The following values are all machine-learning estimates of the named functional's results, rather than calculations or measurements. Some random noise has been added.

The trap binding energy (last interstitial only, all species neutral, positive if trapped) that ML-predicted HSE06 assigns to germanium containing the Cl interstitial attached to a vacant site bordered by two Be in substitutional positions is 4.11 eV.
The ML-predicted r2SCAN relaxed separation energy per unit area for the CuZn(110)/GaN(10-10) (wurtzite structure) junction incorporating Cl at a dose of 3.0e14 cm^-2 (remark: not checked against measurements) is 1.0 J/m2.
For the relaxed separation work (lower of the values for leaving the impurity on the film or on the substrate) for Sn(100) on Hf-ended orthorhombic perovskite-type SrHfO3(101) with 4.5e14 C atoms per square centimetre between them (remark: this method failed a lab check: a work of adhesion's change between two substrates), the ML-predicted r2SCAN+rVV10 value is 1.0 J/m2.
With exchange and correlation described by ML-predicted HSE06, the binding energy of the added interstitial for a single AlV defect in silicon after capturing the Ag interstitial (remark: all defects neutral) is 3.6 eV.
The short answer is that the ML-predicted HSE06 association energy (energy released on pairing, with all species neutral) for Se on the O sublattice next to Ni substituting for Al in rhombohedral LaAlO3 is about 1.32 eV.
When interstitial Hf located at the Si(110)/Cr3Si (A15) boundary (remark: an idealized interface) is treated with ML-predicted r2SCAN, the segregation energy (best interface site versus semiconductor bulk, negative values favour pile-up) is -3.0 eV.
In ML-predicted HSE06, the neutral binding energy (referenced to the two isolated neutral defects, positive if pairing is favoured) associated with C on the W sublattice and the Cd_W substitutional defect on neighbouring sites in monolayer WS2 is 1.70 eV.
